Surrogate-model predictions

Task: estimate the ML-HSE result for Al on Si's site next to W on Si's site in 4H-SiC (space group P63mc).
Answer: association energy ((Al(Si)-W(Si))⁺ from Al(Si)⁻ + W(Si)²⁺, energy cost of separating the pair) 0.96 eV

Q: What does surrogate HSE give for a defect pair of calcium incorporated on the cadmium sublattice and a lithium interstitial in zinc-blende CdTe?
A: The association energy (neutral pair from neutral constituents, energy cost of separating the pair) is 0.07 eV.

Task: estimate the ML-estimated HSE result for a defect pair of scandium incorporated on the silicon sublattice and a silicon-site vacancy in quartz (SiO₂) (space group P3₂21, no. 154) (remark: shallow levels aren't counted).
Answer: trap level E_t − E_v (+/0) 1.05 eV

Q: What does ML-estimated HSE give for interstitial Be next to interstitial Cu in monoclinic ZrO2 (space group P21/c)?
A: The association energy (Fermi level at the host's own trapped hole's level, energy cost of separating the pair) is -0.8 eV.